Read every value below as a machine-learned estimate of what the stated method would give, not as a calculation or measurement. Some random noise has been added.

We consider C substituting for Se adjacent to a single N adatom in monolayer MoSe2, for which the estimated hybrid DFT (HSE06) defect-pair binding energy (all species neutral, positive for attraction) is 2.4 eV.
Evaluating the association energy for neutral defects (> 0 is attractive) for a B interstitial complexed with a Mo interstitial ($\mathrm{B_{i}}$–$\mathrm{Mo_{i}}$) in sinoite (disilicon dinitride oxide) with estimated hybrid DFT (HSE06) gives 3.63 eV.
The value we adopt for the estimated hybrid DFT (HSE06) E_bind for neutral defects (energy cost of separating the pair) of a N(O)-N(O) pair in MgO is -0.43 eV.
In the estimated hybrid DFT (HSE06) description of a nearest-neighbor H_C–Sr_Si pair in 4H-SiC, the pairing energy (> 0 is attractive) for neutral defects is 3.36 eV.
Within the estimated hybrid DFT (HSE06) approximation, the E_bind (positive = bound) for neutral pair from neutral constituents for Nb on B's site next to interstitial Cl in BN (F-43m) takes the value 3.93 eV.
We consider interstitial F paired with interstitial Pt in zircon-type ZrSiO4, for which the estimated hybrid DFT (HSE06) pairing energy (energy released on pairing) for neutral defects is 4.7 eV.
Estimated hybrid DFT (HSE06) predicts the E$_{bind}$ (neutral defects, positive if bound) for an Au$_{\mathrm{i}}$-C$_{\mathrm{O}}$ pair in bixbyite In$_2$O$_3$ (Ia$\bar{3}$) to be 0.8 eV.
For the $\mathrm{Na_{i}}$–$\mathrm{N_{O}}$ complex in rutile germanium dioxide (P4$_2$/mnm), we find the estimated hybrid DFT (HSE06) pair binding energy for neutral defects (positive means attraction) to be about 2.3 eV.
